# Estimates from a network trained on simulations for known or invented materials (not calculations)

compound	space group	case	functional	remark	result
In0.5625Ga0.4375As–Al0.6875Ga0.3125P heterointerface on Al0.875Ga0.125P(001)	-	-	ML-HSE06 + SOC	this method failed a lab check	conduction band offset of Al0.6875Ga0.3125P with respect to In0.5625Ga0.4375As 0.22 eV
RaCa2CuSi2O8	P-3	Si vacancy	ML-hybrid DFT (HSE06)	further charges may be stable	acceptor level (0/−) above Ev 1.77 eV
Al3Co6NiIr2	P3m1	-	ML-r2SCAN, quasi-harmonic to first order	-	r2SCAN-calculated average linear thermal expansivity at T = 300 K 9.4 ×10⁻⁶ K⁻¹
Rb2Ag2ZrS4	C222	Zr vacancy (V(Zr)) diffusion, ion charge: 1, path: the easiest	ML-HSE06 on a learned potential's paths	-	Em 1.47 eV
RbBaNbO4	P212121	-	ML-hybrid DFT (HSE06)	-	predicted electronic band gap 6.01 eV
Co6Sn2Si	P-62m	-	ML-DFT (r2SCAN)	-	B0 147 GPa
C4H8CrO5	C2/c	-	ML-r2SCAN+U+rVV10	-	B0 17.8 GPa
K0.5Ag0.5NbO3–KTa0.5Nb0.5O3 heterointerface on KTaO3(001)	-	-	an ML model of a dielectric-dependent hybrid + SOC	this method failed a lab check	conduction band offset of KTa0.5Nb0.5O3 with respect to K0.5Ag0.5NbO3 0.21 eV
VSi3Ru4C	Pm-3m	-	ML-DFT (r2SCAN)	-	heat of formation -0.39 eV/atom
WN on top of Cd2SeTe(110)	-	-	ML-r2SCAN with HSE06 band edges	this method failed a lab check	n-type Schottky barrier -0.17 eV
LiNaFe2S4	Pc	-	ML-DFT (r2SCAN)	-	shear modulus G 12.7 GPa
Pr3Th2TeAs4	P2/c	-	ML-DFT (r2SCAN)	-	heat of formation -1.70 eV/atom
ZrOs2 on top of Ge(110)	-	-	ML-r2SCAN with HSE06 band edges	this method failed a lab check	n-type Schottky barrier 0.45 eV
Si3Ge(112) [diamond structure (110)] deposited on AgAlS2(101)	-	-	ML-r2SCAN+rVV10	this method failed a lab check	work of separation per unit area 1.28 J/m²
Pt on H-terminated diamond(111)	-	-	ML-r2SCAN with HSE06 band edges	this method failed a lab check	n-type Schottky barrier 4.79 eV
Al0.125Ga0.875As0.8125P0.1875–GaAs0.625Sb0.375 heterointerface on GaAs(001)	-	-	ML-HSE06 + SOC	this method failed a lab check	conduction band offset of GaAs0.625Sb0.375 with respect to Al0.125Ga0.875As0.8125P0.1875 -0.07 eV
K3NaLi4Be8As8	P21/m	Nd dopant on a K site	ML-hybrid DFT (HSE06)	further charges may be stable; 4f levels left out	acceptor level (0/−) above Ev 1.74 eV
β-Al1.25In0.25Ga0.5O3/β-Al0.25Ga1.75O3 on β-In0.25Ga1.75O3(001)	-	-	an ML model of a dielectric-dependent hybrid + SOC	this method failed a lab check	valence band offset of β-Al1.25In0.25Ga0.5O3 with respect to β-Al0.25Ga1.75O3 -0.23 eV
PtAlNbO6	P21212	neutral vacancy on the O sublattice, O-rich conditions	ML-DFT (r2SCAN)	-	energy of formation 2.80 eV
CsSnH	P-3	-	ML-r2SCAN+rVV10	-	hole effective mass 0.74 m_0
WNiRu2	P4/mmm	-	ML-DFT (r2SCAN)	-	shear modulus G 168 GPa
LaIn7Te12	P-62m	-	ML-hybrid DFT (HSE06)	-	ε∞ 8.5
SnO2(101) contacted by Ag(111)	-	-	ML-r2SCAN+rVV10 with HSE06 band edges	this method failed a lab check	n-type Schottky barrier 0.01 eV
Mg2Fe2F9	Fdd2	-	ML-r2SCAN+U and HSE06	-	static εr 6.9
Cu6TaNbS8	F-43m	Nb vacancy	ML-hybrid DFT (HSE06)	further charges may be stable	acceptor level (0/−) above Ev 1.14 eV
Li2Cu3O4 (011) surface	Immm	from the bulk band edges	ML-DFT (r2SCAN)	-	ionization potential (IP) 4.04 eV
CuAl3Te5 (311) surface	P1	-	an ML model of the study of adsorption in HSE06 (starting from r2SCAN's structures)	-	HSE06 ΔE_ads(C) 4.37 eV
film of Sb(0001) on YTaO4(010)	-	-	ML-r2SCAN+rVV10 with HSE06 band edges	-	n-type Schottky barrier 1.52 eV
Rb3CoCu9S9	Pmmm	-	ML-r2SCAN+rVV10	-	shear modulus G 22.0 GPa
NaMn3Se6	Cmmm	-	ML-r2SCAN+rVV10	-	predicted electronic band gap 0.00 eV
amorphous Ge46Al11S32Se11	-	-	ML-r2SCAN+D3	a learned potential made the glass	energy of formation (E_form) -0.31 eV/atom
Rb2CoF6 (110) surface	Fm-3m	from the bulk band edges	ML-hybrid DFT (HSE06)	-	ionization potential (IP) 9.84 eV